Approximate values: calculated results with some random noise added.

Result for the Ti_Zr-Va_Zr complex in m-ZrO2 (remark: the host may rearrange around Ti_Zr–v_Zr(0); Ti_Zr–v_Zr can rearrange into a lower defect; the host may rearrange around v_Zr(0); v_Zr can rearrange into a lower defect), approximate HSE06 level, pair binding energy for neutral defects (energy released on pairing): about 0.40 eV.
For a system consisting of As_Si in the film at the a-Ti0.50Si0.50/Si interface (sample 6, site 13, neighbors: 6 Ti, 2 Si), the approximate r²SCAN (VASP, unrelaxed, k points: 2) segregation energy with respect to a bulk site is about -0.7 eV.
Approximate HSE06 predicts the energy of the substitutional solute in the first atomic layer on the Si side, relative to the primary interface site for Bi incorporated on Ge or Si sites at the boundary between the Ge layer and the underlying Si(001) (areal density 1.69 × 10¹⁴ cm⁻²) to be about 0.1 eV.
The 3D migration energy barrier E_m that approximate r2SCAN assigns to vacancy-mediated scandium diffusion on the indium sublattice in bixbyite In2O3 (triply negative) is about 2.20 eV.
Here the valence band offset ΔE_v (positive if lower in SnO) for the 2D heterostructure SnO/BiTeCl (remark: this method failed a lab check: barrier for holes) is given by approximate r²SCAN+rVV10 with HSE06 band edges as about -1.2 eV.
In approximate HSE06, the energy of the highest-lying transition state in which the impurity atom moves associated with vacancy-mediated chlorine diffusion on the fluorine sublattice in fluorite-type CaF2 (singly positive) is 0.34 eV.
For arsenic substituted for germanium or silicon at the interface of Si0.5Ge0.5 grown on Si(001) (areal density 1.69 × 10¹⁴ cm⁻²) (remark: the alloy is an ordered stand-in), the approximate r2SCAN dopant energy at the interface relative to that in bulk Si0.5Ge0.5 is about -0.08 eV.
The approximate r2SCAN prediction for the (0 0 1) in-plane migration barrier of vacancy-mediated nitrogen diffusion on the oxygen sublattice in tetragonal SnO (singly positive) is 0.95 eV.
Question: For the 2D heterostructure In2Se3-oct/PbI2, what is the conduction band offset ΔE_c (positive if lower in PbI2) in approximate r²SCAN+rVV10 with HSE06 band edges? Answer: about -0.89 eV.
